## monoclinic lithium magnesium hydride (Li2Mg3H8) in No. 12
ML-DFT (r2SCAN) results
effective mass (holes): 1.4 mₑ